Approximate values from a learned model for real and hypothetical materials (not first-principles results)

crystal  theory  remark  result
a-Si₀.₄₆Sr₀.₃₇La₀.₁₇O₁.₂₂₂N₀.₂₁₆  ML-DFT-HSE06  a learned potential made the glass  predicted bandgap with tail states 4.3 eV
amorphous Si52Al40Y8 oxynitride with 21% N  ML-DFT-r2SCAN  a learned potential made the glass  predicted bandgap with tail states 3.7 eV
amorphous Ge37As20Se33Te10  ML-r2SCAN+D3  a learned potential made the glass  predicted bandgap energy with band tails omitted 1.3 eV
a-Si₀.₆Ta₀.₂₁Al₀.₁₉O₁.₅₈₉N₀.₂₈  ML-DFT-r2SCAN  a learned potential made the glass  predicted bandgap with tail states 2.9 eV
amorphous Sb26As29Si10S35  ML-r2SCAN+D3  a learned potential made the glass  predicted bandgap energy with band tails omitted 1.5 eV
a-Sb₁₈Si₁₁Te₆₇Se₄  ML-r2SCAN+D3  a learned potential made the glass  predicted bandgap energy with band tails omitted 1.0 eV
amorphous 48.5MgO-18.3La₂O₃-22.5CaO-10.7SiO₂ (mol%)  ML-DFT-r2SCAN  a learned potential made the glass  predicted bandgap with tail states 3.8 eV
amorphous 44.6SiO₂-41.1MgO-14.3Sc₂O₃ (mol%)  ML-DFT-r2SCAN  a learned potential made the glass  predicted bandgap with tail states 4.3 eV